At the ML-r2SCAN+rVV10 level, P6_3/mmc MoSe2(0001) with a Pm-3m FeNi3(110) overlayer (remark: this method failed a lab check) shows a work of separation of 1.35 J/m².

According to ML-r2SCAN+rVV10, C2/c SrSiO3(10-1) with a Fm-3m ZrO2(111) overlayer (remark: this method failed a lab check) has a work of separation of 0.95 J/m².

At the ML-r2SCAN+rVV10 level, R-3m NaYS2(0001) with a P-3m1 SrMg2Sb2(10-11) overlayer (remark: this method failed a lab check) shows a work of separation of 0.64 J/m².

At the ML-r2SCAN+rVV10 level, Fm-3m Ag(100) on P63/mmc Na3Sb(0001) (remark: this method failed a lab check) shows a work of separation of 0.74 J/m².

According to ML-r2SCAN+rVV10, R32 Ni3S2(01-12) with a P4/mbm Nb3B2(111) overlayer (remark: this method failed a lab check) has a work of separation of 3.58 J/m².

According to ML-r2SCAN+rVV10, Pbca PdSe2(001) on Fm-3m TiN(100) (remark: this method failed a lab check) has a work of separation of 1.00 J/m².

At the ML-r2SCAN+rVV10 level, Fd-3m Si(100) with a P-6m2 MoP(10-11) overlayer (remark: this method failed a lab check) shows a work of separation of 2.85 J/m².

According to ML-r2SCAN+rVV10, F-43m InSb(100) with a R-3 ZnTiO3(10-14) overlayer, fit 2 (remark: this method failed a lab check) has a work of separation of 0.57 J/m².

At the ML-r2SCAN+rVV10 level, Fm-3m LiBr(100) with a P4/nmm SrTiN2(001) overlayer, fit 2 (remark: this method failed a lab check) shows a work of separation of 0.59 J/m².

According to ML-r2SCAN+rVV10, Fd-3m ZnGa2O4(111) with a R3m MoS2(0001) overlayer (remark: this method failed a lab check) has a work of separation of 0.81 J/m².

At the ML-r2SCAN+rVV10 level, Pm-3m LuMg(111) with a Pm-3m ZrRh3(111) overlayer (remark: this method failed a lab check) shows a work of separation of 3.78 J/m².

At the ML-r2SCAN+rVV10 level, P2_1/c BaO2H2(001) with a R-3c CaCO3(10-11) overlayer, fit 2 (remark: this method failed a lab check) shows a work of separation of 0.94 J/m².

According to ML-r2SCAN+rVV10, Fm-3m PbTe(110) on P-6m2 WC(10-11) (remark: this method failed a lab check) has a work of separation of 1.90 J/m².

At the ML-r2SCAN+rVV10 level, R3m MoS2(0001) with an I4/m CsAgO(110) overlayer (remark: this method failed a lab check) shows a work of separation of 0.30 J/m².

At the ML-r2SCAN+rVV10 level, P6_3/m PrBr3(10-10) with a Fd-3m SrPd2(110) overlayer (remark: this method failed a lab check) shows a work of separation of 0.76 J/m².

According to ML-r2SCAN+rVV10, Fm-3m SrF2(111) on R-3c Ni3C(01-12) (remark: this method failed a lab check) has a work of separation of 0.90 J/m².

At the ML-r2SCAN+rVV10 level, I4_1/amd Sn(110) with a R-3 BaSnF6(11-20) overlayer, fit 2 (remark: this method failed a lab check) shows a work of separation of 0.31 J/m².

According to ML-r2SCAN+rVV10, P4/ncc Ba3GeO5(101) with a P-6m2 WN(10-10) overlayer (remark: this method failed a lab check) has a work of separation of 1.48 J/m².

At the ML-r2SCAN+rVV10 level, Pm-3m RuAl(110) on P-3m1 CaZn2P2(10-11) (remark: this method failed a lab check) shows a work of separation of 1.86 J/m².

At the ML-r2SCAN+rVV10 level, Fdd2 Ag2O3(010) on P3221 SiO2(01-11) (remark: this method failed a lab check) shows a work of separation of 1.77 J/m².

According to ML-r2SCAN+rVV10, Amm2 BaTiO3(010) on Cmcm La3TaO7(110) (remark: this method failed a lab check) has a work of separation of 1.42 J/m².

According to ML-r2SCAN+rVV10, R-3c Ga2O3(01-12) with a Fm-3m Co2MnSi(211) overlayer, fit 2 (remark: this method failed a lab check) has a work of separation of 2.11 J/m².

According to ML-r2SCAN+rVV10, I4/m Ga2Te5(101) with a Pm-3m LaPb3(110) overlayer, fit 3 (remark: this method failed a lab check) has a work of separation of 1.10 J/m².

At the ML-r2SCAN+rVV10 level, P4_2/nmc Nb4O5(100) with a P6_3/mmc RhTe(10-10) overlayer (remark: this method failed a lab check) shows a work of separation of 2.29 J/m².

At the ML-r2SCAN+rVV10 level, P6_3/mmc Ho2InN(0001) with a Pa-3 RuSe2(100) overlayer (remark: this method failed a lab check) shows a work of separation of 3.50 J/m².

At the ML-r2SCAN+rVV10 level, P-6m2 WC(10-10) with a P-6m2 MoP(10-11) overlayer (remark: this method failed a lab check) shows a work of separation of 4.28 J/m².

According to ML-r2SCAN+rVV10, Amm2 BaTiO3(100) with a F-43m BP(111)A overlayer (remark: this method failed a lab check) has a work of separation of 2.24 J/m².

At the ML-r2SCAN+rVV10 level, P6_3/mmc BN(0001) with a P6/mmm ThNi2(10-11) overlayer (remark: this method failed a lab check) shows a work of separation of 0.45 J/m².

According to ML-r2SCAN+rVV10, Fm-3m LiF(100) on F-43m CdTe(110) (remark: this method failed a lab check) has a work of separation of 0.16 J/m².

According to ML-r2SCAN+rVV10, R3c ZnSnO3(11-20) with a Pbam Y4C5(100) overlayer (remark: this method failed a lab check) has a work of separation of 3.04 J/m².

According to ML-r2SCAN+rVV10, I4/mmm Th2N2Te(101) with a Pbcn W2C(111) overlayer (remark: this method failed a lab check) has a work of separation of 2.48 J/m².

At the ML-r2SCAN+rVV10 level, R-3m Ba3As2O8(01-12) with a P-4m2 Si3Ge(112) [diamond structure (110)] overlayer (remark: this method failed a lab check) shows a work of separation of 1.12 J/m².